Surrogate-model predictions

According to ML-estimated r2SCAN+rVV10, Pm-3m LaSn3(110) on P42/n Nb3Si(100) has a work of separation of 2.72 J/m².

According to ML-estimated r2SCAN+rVV10, WC(10-11) (P-6m2) with a BaAg5(10-10) (P6/mmm) overlayer has a work of separation of 2.19 J/m².

At the ML-estimated r2SCAN+rVV10 level, MoO2(001) (P42/mnm) with a Nb5Ge3(110) (I4/mcm) overlayer shows a work of separation of 3.19 J/m².

At the ML-estimated r2SCAN+rVV10 level, Pb(001) bonded to PdSi(011) (MnP structure) (remark: this method has passed no lab check, and failed one on pairs that react) shows a work of separation of 1.35 J/m².

At the ML-estimated r2SCAN+rVV10 level, BaZnO2(10-10) (P3121) with an AlP(111)B (F-43m) overlayer shows a work of separation of 1.22 J/m².

At the ML-estimated r2SCAN+rVV10 level, Xe(111) (Fm-3m) with a TaB2(10-11) (P6/mmm) overlayer (remark: this method failed a lab check: work of separation) shows a work of separation of 0.26 J/m².

At the ML-estimated r2SCAN+rVV10 level, La(001) on MoB(110) (α-MoB structure) (remark: this method has passed no lab check, and failed one on pairs that react) shows a work of separation of 2.78 J/m².

At the ML-estimated r2SCAN+rVV10 level, I4/mmm VNi3(101) on R-3c TeO3(0001) (remark: this method failed a lab check: work of separation) shows a work of separation of 6.23 J/m².